Estimated by a model fitted to DFT

zinc-blende InP, O_P substitutional defect next to the La-on-In substitution
functional: estimated HSE06
binding energy (positive if they attract) (La_In(0) + O_P(+1) → La_In–O_P(+1)): 0.71 eV

monoclinic HfO2, interstitial O as a nearest neighbour of a single Li atom replacing Hf
functional: ML-estimated HSE06
binding energy with pair and constituents neutral: 1.75 eV

rutile TiO2 (space group P42/mnm), complex of niobium on the titanium site and a Si_Ti substitution
functional: ML-estimated HSE06
remark: shallow levels aren't counted
thermodynamic +1/0 level above the valence band: 3.19 eV

ZnTe (space group F-43m), +1 state of mobile interstitial Ge, zinc-blende
functional: surrogate r2SCAN
migration energy: 0.64 eV